# Surrogate-model predictions for real and hypothetical materials

At the ML-r2SCAN+rVV10 level, a-Hf23.9Ge5.8Al4.4O65.9 (remark: a learned potential made the glass) shows a formation energy per atom of -3.32 eV atom⁻¹.
At the ML-r2SCAN+rVV10 level, a-Al30La7.7Mg2.8O59.4 (remark: a learned potential made the glass) shows a formation energy per atom of -3.33 eV atom⁻¹.